Machine-learning estimates, not calculations

fcc Cu(100) grown on tetragonal BiOF(001) / ML-estimated r²SCAN+rVV10 (remark: this method failed a lab check: work of separation) / work of separation: 0.75 J/m²
orthorhombic TiSi(001) grown on rhombohedral Bi₂Se₃(0001) / ML-estimated r²SCAN+rVV10 (remark: this method failed a lab check: work of separation) / work of separation: 0.85 J/m²